Task: estimate the ML-DFT (r2SCAN) result for tetragonal Li₂S (P4₂/mnm, no. 136).
Answer: ε∞ 3.53

Task: estimate the ML-DFT (r2SCAN) result for orthorhombic MgCd₂O₃ (Cmc2₁, no. 36).
Answer: ε∞ 4.22

Q: What does ML-r2SCANh give for Li2TlBi3S6 (C2/m)?
A: The ε∞ is 10.1.

Q: What does ML-r2SCAN+U and HSE06 give for monoclinic MnV₂O₆ (C2/c, no. 15)?
A: The ε∞ is 3.99.

Task: estimate the ML-hybrid DFT (HSE06) result for Sr2CdCrN4 (Ccc2).
Answer: ε∞ 6.00

Q: What does ML-hybrid DFT (HSE06) give for monoclinic LiEr(CrO₄)₂ (P2₁/m, no. 11)?
A: The ε∞ is 3.65.

Task: estimate the ML-DFT (r2SCAN) result for CaZn4Sn2O7 (P4mm).
Answer: ε∞ 5.14

Q: What does ML-DFT (r2SCAN) give for trigonal BaMnP₂S₈ (P3̄, no. 147)?
A: The clamped-ion permittivity ε∞ computed with the r2SCAN functional is 11.1.

Q: What does ML-hybrid DFT (HSE06) give for hexagonal Y₃MnAlS₇ (P6₃, no. 173)?
A: The ε∞ is 6.22.

Task: estimate the ML-DFT (r2SCAN) result for hexagonal K₂Li₂PdO₄ (P6̄, no. 174).
Answer: ε∞ 4.32

Task: estimate the ML-DFT (r2SCAN) result for monoclinic CaY₂ZrTe₆ (C2/m, no. 12).
Answer: clamped-ion permittivity ε∞ computed with the r2SCAN functional 8.4

Q: What does ML-hybrid DFT (HSE06) give for monoclinic Rb₂Hg₂Ru₂IF₁₉ (P2₁, no. 4)?
A: The ε∞ is 2.48.

Task: estimate the ML-hybrid DFT (HSE06) result for triclinic RbSi₂H₉N₆ (P1, no. 1).
Answer: ε∞ 2.66

Task: estimate the ML-r2SCAN and HSE06 result for rhombohedral YMg₂Cr₃S₈ (R3̄m, no. 166).
Answer: ε∞ 6.07

Q: What does ML-DFT (r2SCAN) give for Sc2Te2S (R-3m)?
A: The ε∞ is 9.8.

Q: What does ML-DFT (r2SCAN) give for monoclinic TlAgYCl₅ (C2/c, no. 15)?
A: The clamped-ion permittivity ε∞ computed with the r2SCAN functional is 3.29.

Task: estimate the ML-HSE06, on the structure from r2SCAN+rVV10 result for monoclinic Ba₂Dy₂O₅ (P2₁/c, no. 14).
Answer: high-frequency dielectric constant (HSE06) 3.76

Q: What does ML-r2SCAN+U and HSE06 give for orthorhombic Mg₂O(PO₄) (Pnma, no. 62)?
A: The ε∞ is 2.52.

Task: estimate the ML-DFT (r2SCAN) result for orthorhombic SrGeSe₂ (Pmc2₁, no. 26).
Answer: ε∞ 9.8

Task: estimate the ML-DFT (r2SCAN) result for MgZnCd2Te4 (Pc).
Answer: clamped-ion permittivity ε∞ computed with the r2SCAN functional 6.68

Q: What does ML-HSE06, on the structure from r2SCAN+U give for LaVO3 (Pnma)?
A: The ε∞ is 5.08.

Q: What does ML-r2SCAN and HSE06 give for YBiSb2O8 (P2/c)?
A: The ε∞ is 4.25.

Q: What does ML-DFT (r2SCAN) give for tetragonal ordered Ti₀.₂₅Hf₀.₇₅O₂ (P4/mmm, no. 123)?
A: The clamped-ion permittivity ε∞ computed with the r2SCAN functional is 5.21.

Q: What does ML-hybrid DFT (HSE06) give for tetragonal Ba₉Ra₆CaIrO₁₈ (I4₁/amd, no. 141)?
A: The ε∞ is 3.88.